Surrogate-model predictions

{"compound": "monoclinic HfO2", "space_group": "P21/c", "system": "C_i-H_i pair", "method": "estimated HSE06", "binding energy (positive if they attract) (Fermi level at the conduction band's bottom) [eV]": -0.02}
{"compound": "α-Al2O3", "system": "first-neighbour pair formed by the C-on-Al substitution and one Li atom in place of a host Al atom", "method": "ML-predicted HSE06", "binding energy at E_F = mid-gap [eV]": 1.63}
{"compound": "silicon", "system": "interstitial Cl next to interstitial Mn", "method": "ML-predicted HSE06", "binding energy of the +2 complex [eV]": 0.53}